Output of a DFT surrogate for known or invented materials (not calculations):

Zn$_{2}$FeAlO$_{5}$ [Ima2, orthorhombic] by ML-HSE06, on the structure from r2SCAN+U → optical permittivity ε$_{opt}$ 3.90